Machine-learning estimates for possibly hypothetical materials.

## NbNa4SbO2F10 (C2)
ML-r2SCAN shifted to the HSE06 gap results
birefringence (λ = 589 nm): 0.08